A fitted model's guesses for possibly hypothetical materials (not first-principles results).

CuScSnSe₃ (P-1) was studied in ML-r2SCAN, where its 44 component of the elastic stiffness tensor in Voigt notation equals 23 GPa.
Within ML-r2SCAN, Au₂AgRh (P2₁/m) is found to have a 44 component of the elastic stiffness tensor in Voigt notation of 43 GPa.
Within ML-r2SCAN, CaPtCuSi₂ (I-4m2) is found to have a 44 component of the elastic stiffness tensor in Voigt notation of 63 GPa.
Within ML-r2SCAN, YGe6Sn6 (P6/mmm) is found to have a 44 component of the elastic stiffness tensor in Voigt notation of 30 GPa.
Within ML-r2SCAN, Sc₄Al₃Ga₉Ni (Im-3m) is found to have a 44 component of the elastic stiffness tensor in Voigt notation of 56 GPa.
Ba2In4Zn3Sn (P-4m2) was studied in ML-r2SCAN, where its 44 component of the elastic stiffness tensor in Voigt notation equals 26 GPa.
LaSc2Ag4PdPt7 (I4/mmm) was studied in ML-r2SCAN, where its 44 component of the elastic stiffness tensor in Voigt notation equals 61 GPa.
RuRh₄Pt₄ (I4/mmm) was studied in ML-r2SCAN, where its 44 component of the elastic stiffness tensor in Voigt notation equals 159 GPa.
FeAuCu₂ (P4/mmm) was studied in ML-r2SCAN, where its 44 component of the elastic stiffness tensor in Voigt notation equals 73 GPa.
Within ML-r²SCAN+U, AlMn₄O₈ (P4/mmm) is found to have a 44 component of the elastic stiffness tensor in Voigt notation of 68 GPa.
Within ML-r²SCAN+rVV10, La₆MnTe₂ (P-62m) is found to have a 44 component of the elastic stiffness tensor in Voigt notation of 31 GPa.
Within ML-r²SCAN+rVV10, RbHo₂Li₃Te₅ (Cmcm) is found to have a 44 component of the elastic stiffness tensor in Voigt notation of 14 GPa.
BiTeS₃ (P2₁/m) was studied in ML-r²SCAN+rVV10, where its 44 component of the elastic stiffness tensor in Voigt notation equals 13 GPa.
Within ML-r2SCAN, FeRh₆In₅ (Cmmm) is found to have a 44 component of the elastic stiffness tensor in Voigt notation of 93 GPa.
CuNi₂S₄ (Fd-3m) was studied in ML-r2SCAN, where its 44 component of the elastic stiffness tensor in Voigt notation equals 46 GPa.
Ca₉Sn₃N₂ (P-3m1) was studied in ML-r2SCAN, where its 44 component of the elastic stiffness tensor in Voigt notation equals 30 GPa.
HfYCu2Ga4 (R-3m) was studied in ML-r2SCAN, where its 44 component of the elastic stiffness tensor in Voigt notation equals 63 GPa.
Mg₃Te₂PdLa₃ (I4₁/amd) was studied in ML-r2SCAN, where its 44 component of the elastic stiffness tensor in Voigt notation equals 28 GPa.
Within ML-r2SCAN, CaMg₆Zn₄Au₃ (P3m1) is found to have a 44 component of the elastic stiffness tensor in Voigt notation of 23 GPa.
Within ML-r2SCAN, Ag₂Au₃In (R32) is found to have a 44 component of the elastic stiffness tensor in Voigt notation of 21 GPa.
Within ML-r2SCAN, Y₃Pd₂Zn₇ (R-3m) is found to have a 44 component of the elastic stiffness tensor in Voigt notation of 37 GPa.
Within ML-r2SCAN, Sc4Fe2SbTe (P-6m2) is found to have a 44 component of the elastic stiffness tensor in Voigt notation of 45 GPa.
Sb2TiNiPd2Al3 (Amm2) was studied in ML-r2SCAN, where its 44 component of the elastic stiffness tensor in Voigt notation equals 47 GPa.
SnPSe₃F₆ (C2/m) was studied in ML-r²SCAN+rVV10, where its 44 component of the elastic stiffness tensor in Voigt notation equals 12 GPa.
BaPtB (P-6m2) was studied in ML-r²SCAN+rVV10, where its 44 component of the elastic stiffness tensor in Voigt notation equals 14 GPa.
Ba₂NiS₃O₁₂ (R-3m) was studied in ML-r²SCAN+U, where its 44 component of the elastic stiffness tensor in Voigt notation equals 32 GPa.
Within ML-r²SCAN+U, Ag₂NiGeF₈ (P2/m) is found to have a 44 component of the elastic stiffness tensor in Voigt notation of 12 GPa.
Ba₂NiAs₂ (C2/m) was studied in ML-r²SCAN+rVV10, where its 44 component of the elastic stiffness tensor in Voigt notation equals 29 GPa.
TaAlAg11Sn10 (Pm-3m) was studied in ML-r2SCAN, where its 44 component of the elastic stiffness tensor in Voigt notation equals 16 GPa.
Yb₂AlNiSb₂Pt₆ (P1) was studied in ML-r2SCAN, where its 44 component of the elastic stiffness tensor in Voigt notation equals 46 GPa.
Within ML-r²SCAN+rVV10, ordered Ga₃CuGe₃Te₇.₅Se₀.₅ (C2/m) is found to have a 44 component of the elastic stiffness tensor in Voigt notation of 21 GPa.
manganese(III) chloride (P3₁) was studied in ML-r²SCAN+U+rVV10, where its 44 component of the elastic stiffness tensor in Voigt notation equals 8 GPa.